Surrogate-model predictions

{"compound": "P-6m2 WC(11-20) on P63mc CdSe(0001)A", "method": "ML-estimated r2SCAN+rVV10", "remark": "this method failed a lab check: work of separation", "work of separation [J/m²]": 1.49}
{"compound": "cubic InP (100)/tetragonal FeF₂ (101) interface", "method": "ML-estimated r2SCAN+rVV10", "work of separation [J/m²]": 0.6}